Estimated by a model fitted to DFT

[ML-estimated r2SCAN+rVV10] VRh3(100) [Pm-3m] deposited on LaPd3(100) [Pm-3m]: work of separation = 4.4 J/m2
[ML-estimated r2SCAN+rVV10] Ni(111) on ZnTiO3(10−14) (ilmenite structure) (remark: this method failed a lab check: a work of adhesion's change between two substrates): work of separation = 1.6 J/m2
[ML-estimated r2SCAN+rVV10] gallium fluoride (01-12) [R-3c] deposited on RbErO2(10-14) [R-3m]: work of separation = 0.7 J/m2
[ML-estimated r2SCAN+rVV10] ScPtSb(110) [F-43m] deposited on RbLaO2(10-14) [R-3m]: work of separation = 0.8 J/m2